1L-GeS/iron(110) interface | ML-r2SCAN+rVV10 with HSE06 band edges (remark: this method failed a lab check) | Ec − EF at the interface 1.09 eV
Sc2SrRa2O6 (space group P3, no. 143) | ML-r2SCAN+U | effective hole mass 2.84 m0
tetragonal magnesium germanium arsenide (001)/rhombohedral tellurium trioxide (11-20) stack | ML-r2SCAN+rVV10 (remark: this method failed a lab check) | work per unit area to separate the interface into two free surfaces 3.70 J m-2
In0.375Ga0.625As0.8125Sb0.1875/InP0.875As0.125 interface, pseudomorphic on Si(001) | ML-HSE06 with spin–orbit coupling (remark: this method failed a lab check) | Ev(In0.375Ga0.625As0.8125Sb0.1875) - Ev(InAs0.125P0.875) 0.64 eV
Ni9CoFe2 (space group P4/mmm, no. 123) | ML-DFT (r2SCAN) | bulk modulus 215 GPa
NbTaBi2O8 (space group C2, no. 5) | ML-r2SCAN, quasi-harmonic to first order | average linear CTE at 300 K (r2SCAN) 8.8 10⁻⁶/K
gallium nitride covered by amorphous Nb0.7In0.3O2.2 | ML-r2SCAN with hybrid band edges (remark: a learned potential made the glass; this method failed a lab check) | conduction-edge offset (Nb0.7In0.3O2.2 relative to GaN) 0.62 eV
P-6m2 LiPd(0001) on F-43m ZnS(110) | ML-r2SCAN+rVV10 with HSE06 band edges (remark: this method failed a lab check) | Ec − EF at the interface 1.12 eV
melt-quenched amorphous Si0.58Ta0.36Al0.06O1.383N0.511 | ML-DFT (r2SCAN) (remark: a learned potential made the glass) | estimated E_gap (incl. tail states) 2.56 eV
AgCs3Te (space group P4/nmm, no. 129), temperature: 300 | ML-DFT (r2SCAN) | r2SCAN-BTE orientationally averaged lattice thermal conductivity at 300 K in the isotopically pure limit 0.36 W m⁻¹ K⁻¹
Ge13Si18P (space group Pnnm, no. 58) | ML-DFT (r2SCAN) | E_f 0.04 eV/atom
melt-quenched amorphous Si0.61Sr0.19Al0.11B0.09O0.557N0.769 | ML-DFT (r2SCAN) (remark: a learned potential made the glass) | static dielectric constant ε0 8.8
EuDy2Ta2MoN6 (space group Cmcm), (112) surface | ML-DFT (r2SCAN) | work function 3.16 eV
Ta2TiV2Ga (space group P63/mmc) | ML-DFT (r2SCAN) | r2SCAN plasma frequency 2.46 eV
Tl2Pt3 (space group P63/mmc, no. 194), (0001) surface | ML-DFT (PBEsol) | surface energy per unit area 0.93 J m-2
SrRuOsO6 (space group P312) | ML-DFT (r2SCAN) | electron effective mass m* 4.4 m0
CoK3O3 (space group P-1, no. 2), (1 0 0) surface, from the bulk band edges | ML-hybrid DFT (HSE06) | valence band maximum below the vacuum level 3.59 eV
1L-BiOCl/nickel monoaluminide (110) interface | ML-r2SCAN+rVV10 with HSE06 band edges (remark: this method failed a lab check) | Ec − EF at the interface -0.01 eV
Zn0.9375Cd0.0625S0.375Se0.625/Al0.3125In0.6875P interface, pseudomorphic on GaAs(110) | ML-HSE06 with spin–orbit coupling (remark: this method failed a lab check) | Ec(In0.6875Al0.3125P) - Ec(Zn0.9375Cd0.0625S0.375Se0.625) 0.21 eV
amorphous Hf39La27B20Mg14 oxide | ML-r2SCAN with HSE06's shift (remark: a learned potential made the glass; this method failed a lab check) | estimated Tauc bandgap Eg 5.69 eV
amorphous Cu69Ge31 oxide | ML-r2SCAN+rVV10 (remark: a learned potential made the glass) | formation energy per atom -1.40 eV/atom
Ca2Nb2O7 (space group C2/m) | ML-DFT (r2SCAN) | electron effective mass m* 3.7 m0
Cu8Ni4Ba (space group P4/mmm, no. 123), neutral Ni vacancy (V_Ni), Ni-rich | ML-DFT (r2SCAN) | energy of formation 0.84 eV
Cu2Zr4Sr3Ba3O18 (space group P63/mmc, no. 194) | ML-DFT (r2SCAN) | bulk modulus 143 GPa
MoS2 (space group Cm, no. 8), C on the S site (C_S) | ML-DFT (r2SCAN) (remark: further charges may be stable) | E(0/1−) - E_VBM 0.49 eV
Er3Fe9NiB3Pt3 (space group P1, no. 1), neutral B vacancy (V_B), B-rich | ML-DFT (r2SCAN) | energy of formation 1.56 eV
MgBeTe2 (space group Pmc21), at 300 K | ML-r2SCAN+rVV10 | lattice thermal conductivity κ_pure of isotopically pure material 15.9 W m⁻¹ K⁻¹
CdFrP (space group P4/nmm, no. 129) | ML-r2SCAN+rVV10 | electron effective mass m* 0.184 m0
V7B8AsO32 (space group P-1, no. 2) | ML-DFT (r2SCAN) | effective hole mass 7.9 m0
CoAu2Al2 (space group I4/mmm) | ML-DFT (r2SCAN) | estimated Eg 0.00 eV
largely disordered Lu3Au on amorphous ZrO2 with 7 O/nm² between them | ML-DFT (r2SCAN) (remark: a learned potential made the glass) | rigid work of separation 4.72 J m-2
RuGa on AlN(10-10) | ML-r2SCAN with HSE06 band edges (remark: this method failed a lab check) | Ec − EF at the interface 2.88 eV